Learned estimates of DFT results for possibly hypothetical materials.

formula; method; remark; density [g/cm³]
Ge–Si–Zr–O glass (22.3 at.% Ge, 6 at.% Si, 5 at.% Zr and 66.7 at.% O); ML-r2SCAN+rVV10; a learned potential made the glass; 3.63